Learned estimates of DFT results

| formula | theory | remark | band offset VBM(first layer) − VBM(second layer) [eV] |
|---|---|---|---|
| KxAg1−xSbO3 (x = 0.5)/calcium hafnate interface, strained to BaZr0.5Sn0.5O3 (001) | an ML model of a dielectric-dependent hybrid + spin-orbit coupling | this method failed a lab check | 0.74 |
| β-Al0.5In0.25Ga1.25O3/β-Al1.25In0.5Ga0.25O3 interface, strained to β-Al0.75In0.25GaO3 (−201) | an ML model of a dielectric-dependent hybrid + spin-orbit coupling | this method failed a lab check | 0.05 |
| β-AlGaO3/β-(AlxGa1−x)2O3 (x = 0.375) interface, strained to β-Al1.5In0.5O3 (010) | an ML model of a dielectric-dependent hybrid + spin-orbit coupling | this method failed a lab check | -0.03 |
| K0.5Na0.5NbO3/Ba0.5Pb0.5HfO3 on K0.5Ag0.5SbO3(001) | an ML model of a dielectric-dependent hybrid + spin-orbit coupling | this method failed a lab check | -0.63 |
| La0.5Bi0.5LuO3/NaNbO3 on PbHf0.75Sn0.25O3(001) | an ML model of a dielectric-dependent hybrid + spin-orbit coupling | this method failed a lab check | 0.58 |
| LaScO3/PbHf0.5Ge0.5O3 on SrTiO3(001) | an ML model of a dielectric-dependent hybrid + spin-orbit coupling | this method failed a lab check | -0.73 |
| LaAlxLu1−xO3 (x = 0.5)/lanthanum scandate interface, strained to Ba0.5Ca0.5SnO3 (001) | an ML model of a dielectric-dependent hybrid + spin-orbit coupling | this method failed a lab check | 0.24 |
| calcium stannate/strontium stannate interface, strained to KTaO3 (001) | an ML model of a dielectric-dependent hybrid + spin-orbit coupling | this method failed a lab check | -0.08 |